Estimated by a model fitted to DFT

Formula  Symmetry  Case  Method  Result
beta-Si3N4  P63/m  O on the N sublattice immediately neighbouring the Na_i defect  surrogate HSE06  Fermi-level-dependent binding energy at the valence band's top -0.89 eV
orthorhombic Si2N2O  -  nearest-neighbour configuration of the K_Si substitutional defect and Sn on the Si sublattice  surrogate HSE06  fixed-charge binding energy (q = -3) 0.19 eV
zircon, ZrSiO4  -  arsenic on the silicon site beside an aluminum atom occupying a silicon site  ML-estimated HSE06  binding energy with the Fermi level at the valence band's top -0.08 eV
wurtzite BeO  -  Ta on Be's site next to interstitial Cr  ML-estimated HSE06  binding energy in the neutral charge state 2.19 eV
tetragonal SrTiO3  -  complex of Fe substituting for Ti and a Sn_Sr substitution  estimated HSE06  binding energy with the Fermi level at mid-gap 0.11 eV
crystalline InGaZnO4, with Ga and Zn ordered in rows  -  Be_Zn-P_In complex  surrogate HSE06  fixed-charge binding energy (q = +2) 0.22 eV
diamond cubic Si  Fd-3m  complex of a Pd atom occupying a Si site and a Se_Si substitution  surrogate HSE06  complex binding energy, Pd_Si(-1) + Se_Si(+1) → Pd_Si–Se_Si(0) 1.48 eV
diamond-cubic Ge  Fd-3m  vacancy of Ge next to interstitial vanadium (V, which isn't a vacancy)  ML-DFT-HSE06  binding energy (positive if they attract) (v_Ge(-1) + vanadium_i(+2) → v_Ge–vanadium_i(+1)) 2.23 eV
sapphire (Al2O3)  -  Ge_Al-F_i pair  surrogate HSE06  fixed-charge binding energy for Ge_Al(+1) + F_i(0) → Ge_Al–F_i(+1) 0.02 eV
In0.5Ga0.5As, with In and Ga in alternate (001) planes (the real alloy is mostly random)  -  yttrium substituting for indium paired with a Cl_i interstitial  ML-HSE06  neutral-state association energy 0.35 eV
zinc-blende SiGe  F-43m  complex of a single Zn atom replacing Ge and the Be_Ge substitutional defect at nearest-neighbour separation, an ordered alloy  surrogate HSE06  binding energy of the complex formed via Be_Ge(-2) + Zn_Ge(-2) + 2 h⁺ → Be_Ge–Zn_Ge(-2) -0.27 eV
zinc-blende InP  -  nearest-neighbor pair of interstitial oxygen and gallium at a phosphorus site  estimated HSE06  complex binding energy, Ga_P(+2) + O_i(0) → Ga_P–O_i(+2) 0.58 eV
m-HfO2  -  nearest-neighbor pair of substitutional Mg on the Hf sublattice and Be in place of one Hf atom  ML-predicted HSE06  binding energy (positive if they attract) (Fermi level at the conduction band's bottom) -0.53 eV
HfZrO4  Pc  Ge on Hf's site next to a vacancy of Zr, an ordered alloy  ML-HSE06  complex binding energy for total charge 0 0.6 eV
h-BN  P63/mmc  B vacancy beside Nb in place of one B atom  ML-predicted HSE06  pair binding energy at total charge +2 2.7 eV
cubic diamond (C)  -  Sn on C's site next to interstitial Li  ML-estimated HSE06  binding energy of the pair in charge state 0 1.37 eV
2H-WSe2  -  complex of magnesium at a tungsten site and sulfur on the selenium site  ML-HSE06  fixed-charge binding energy (q = -3) 0.19 eV
alpha-quartz SiO2  P3221  As_O-P_O complex  ML-estimated HSE06  energy lowering upon pairing, As_O(-1) + P_O(-1) → As_O–P_O(-2) 0.03 eV
wurtzite ZnO  -  C on O's site next to a vacancy of O  ML-HSE06  complex binding energy for total charge 0 0.39 eV
zinc-blende AlAs  -  first-neighbour pair formed by a single Ba atom replacing Al and a single Al vacancy  surrogate HSE06  Fermi-level-dependent binding energy at mid-gap 0.94 eV
β-Ga2O3  C2/m  Fe_Ga substitutional defect and an extra F atom between lattice sites on neighbouring sites  estimated HSE06  Fermi-level-dependent binding energy at the conduction band's bottom -0.13 eV
cuprite (Cu2O)  -  Ag on Cu's site next to Br on O's site  estimated HSE06  association energy for Ag_Cu(0) + Br_O(0) → Ag_Cu–Br_O(0) 0.27 eV
A-type La2O3  -  substitutional Zn on the La sublattice next to an extra, interstitial F atom  surrogate HSE06  defect-pair binding energy for Zn_La(+1) + F_i(0) → Zn_La–F_i(+1) 0.79 eV
monoclinic ZrO2  P21/c  complex of interstitial Cu and interstitial Fe  ML-estimated HSE06  binding energy (positive if they attract) (Fermi level at the host's own trapped hole's level) -1.16 eV